| Formula | Symmetry | System | Theory | Formation energy of a close antisite pair [eV] |
|---|---|---|---|---|
| SrCa11 | P6/mmm | Ca and Sr on each other's sites, charge: 0 | ML-r²SCAN | -0.1 |
| Ni6Pt5Cu | Immm | Cu and Pt on each other's sites, charge: 0 | ML-r²SCAN | 0.0 |
| VP2 | Pnma | V and P on each other's sites, charge: 0 | ML-r²SCAN | 3.8 |
| RbLi3S2 | C2/m | Rb and Li on each other's sites, charge: 0 | ML-r2SCAN+rVV10 | 2.1 |
| Al3IrS6 | Cc | Al and S on each other's sites, charge: 0 | ML-r2SCAN+rVV10 | 7.2 |
| indium orthotantalate (InTaO4) | I4_1/amd | In and Ta on each other's sites, charge: 0 | ML-r²SCAN | 2.4 |
| CuAl3O5 | P63/mmc | Al and Cu on each other's sites, charge: 0 | ML-r2SCAN+U | 4.1 |
| CoMnCr2Se6 | R3 | Cr and Co on each other's sites, charge: 0 | ML-r2SCAN+rVV10 | 0.1 |
| LuYMn4 | I-4m2 | Lu and Mn on each other's sites, charge: 0 | ML-r²SCAN | 1.2 |
| Co2HfGe | Fm-3m | Ge and Hf on each other's sites, charge: 0 | ML-r²SCAN | 2.5 |
| InGa4Al5Sb8As2 | P2 | Al and In on each other's sites, charge: 0 | ML-r²SCAN | -0.1 |
| SrCaGe | Pnma | Ca and Sr on each other's sites, charge: 0 | ML-r²SCAN | 0.4 |